Machine-learning estimates.

Q: What does ML-r2SCAN give for TiNi2Cu (space group Pmmn) (remark: without LO-TO splitting)?
A: The highest Γ-point phonon frequency is 288 1/cm.

Q: What does ML-r2SCAN+rVV10 give for non-crystalline AsTeS (atomic ratio As:Te:S = 48:24:28) (remark: a learned potential made the glass)?
A: The volumetric mass density is 4.36 g cm⁻³.

Task: estimate the ML-r2SCAN+U result for V(BF4)F (space group C2/c).
Answer: enthalpy of formation -3.04 eV/atom

Task: estimate the ML model of a dielectric-dependent hybrid+SOC result for LaScO3/Ba0.5Sr0.5HfO3 on GdScO3(001) (remark: this method failed a lab check).
Answer: Ec(Ba0.5Sr0.5HfO3) - Ec(LaScO3) -0.80 eV

Q: What does ML-r2SCAN give for Tb3AlBr3 (space group Pm-3m) (remark: 4f levels left out)?
A: The estimated band gap is 0.00 eV.

Task: estimate the ML-r2SCAN+rVV10 with HSE06 band edges result for Bi(0001) on LaAlO3(11−20) (rhombohedral perovskite structure).
Answer: n-type Schottky barrier height 1.85 eV

Task: estimate the ML-r2SCAN+rVV10 result for the (112) facet of ordered MgTe0.5Se0.5 (space group P-4m2) (from the bulk band edges).
Answer: IP 6.12 eV

Task: estimate the ML-r2SCAN result for CaSiAs2 (space group I-42d) (remark: without LO-TO splitting).
Answer: highest Γ-point phonon frequency 405 1/cm

Q: What does ML-r2SCAN+rVV10 give for Cs2RbEuBr6 (space group Pnma)?
A: The hole eff. mass is 4.8 mₑ.

Q: What does ML-HSE06+SOC give for the In0.3125Ga0.6875As0.8125Sb0.1875/In0.5Ga0.5As0.625Sb0.375 heterojunction on a (001) Zn0.75Cd0.25Se substrate (remark: this method failed a lab check)?
A: The Ev(In0.3125Ga0.6875As0.8125Sb0.1875) - Ev(In0.5Ga0.5As0.625Sb0.375) is -0.29 eV.

Task: estimate the ML-r2SCAN result for the (10-17) surface of Ca2Fe2Ga15 (space group R-3m).
Answer: E_vac − EF 4.06 eV

Q: What does ML-r2SCAN+rVV10 give for amorphous Sb26Ge25Te49 (remark: a learned potential made the glass)?
A: The energy of formation is 0.06 eV/atom.

Q: What does ML-r2SCAN give for Y2MnSi6 (space group Immm)?
A: The shear modulus is 67 GPa.

Q: What does ML-r2SCAN+rVV10 give for amorphous Sn70Te30 oxide (remark: a learned potential made the glass)?
A: The modulus of elasticity in tension is 93 GPa.

Q: What does ML-r2SCAN give for crystalline Cr3Hf on amorphous SiO2 (remark: a learned potential made the glass)?
A: The unrelaxed work of adhesion is 2.91 J/m^2.

Task: estimate the ML-r2SCAN result for the (001) facet of Al6Ge4O17 (space group P2/c) (from the bulk band edges).
Answer: IP 8.12 eV

Task: estimate the ML-r2SCAN result for Ta3Zn on amorphous ZrO2 with 4.5 O/nm² between them (remark: a learned potential made the glass).
Answer: unrelaxed work of adhesion 3.38 J/m^2

Task: estimate the ML-r2SCAN result for amorphous Fe60Ga40 oxide (remark: a learned potential made the glass).
Answer: εs 13.3

Q: What does ML-HSE06+SOC give for the GaAs0.4375P0.4375Sb0.125/Al0.375Ga0.625P heterojunction on a (001) GaAs substrate (remark: this method failed a lab check)?
A: The Ec(Al0.375Ga0.625P) - Ec(GaAs0.4375P0.4375Sb0.125) is -0.29 eV.

Task: estimate the ML-r2SCAN with HSE06 band edges result for a Ca interstitial (Ca_{i}) in Ca3TeS6 (space group R3) (defect formation energy minimized over growth conditions) (remark: further charges may be stable).
Answer: formation energy with the Fermi level at midgap 1.82 eV

Q: What does ML-r2SCAN+rVV10 give for non-crystalline InGeSe (atomic ratio In:Ge:Se = 28:16:56) (remark: a learned potential made the glass)?
A: The modulus of elasticity in tension is 32.2 GPa.

Task: estimate the ML-r2SCAN with HSE06 band edges result for O vacancy in Sr2TiO3F2 (space group P4/nmm) (remark: further charges may be stable).
Answer: (+1/0) level relative to the valence band maximum 3.29 eV

Task: estimate the ML-r2SCAN result for a neutral Na monovacancy (V_{Na}) in NaBSe2 (space group I-42d) (at the Na-rich extreme).
Answer: defect formation energy 2.31 eV

Task: estimate the ML-r2SCAN result for amorphous SiO2/HfO2 with an oxide layer of 50% Nb and 50% Te (remark: a learned potential made the glass; this method failed a lab check; the HfO2 is largely crystalline).
Answer: ΔVth -0.635 V